At the ML-r2SCAN meta-GGA level, Mg5AgAl2 (Imm2) shows a plasma energy of 6.2 eV.
According to ML-r²SCAN+rVV10, the ThH2-structured Pt2Si(101)–Sn(100) interface (remark: this method failed a lab check) has a work of interfacial separation per unit area of 1.9 J m-2.
According to ML-r2SCAN meta-GGA, Au5HgAg2Zn2 (Immm) has an estimated electronic band gap of 0.0 eV.
At the ML-r²SCAN and r²SCAN+rVV10 level, SnAsTe (Pnna) shows a static εr of 14.